Q: What does an ML model of the study of a defect (r²SCAN, against HSE06's band edges) give for the B interstitial in La₈N₁₄OSi₅ (P1̄) (remark: further charges may be stable)?
A: The formation energy of the defect with the Fermi level at mid-gap, under growth conditions that favour it is 1.6 eV.

Task: estimate the ML model of the study of a defect (r²SCAN+rVV10, against HSE06's band edges) result for a Sr atom occupying a Eu lattice site in Br₃EuFr (Cmcm) (remark: further charges may be stable).
Answer: formation energy of the defect with the Fermi level at mid-gap, under growth conditions that favour it 0.5 eV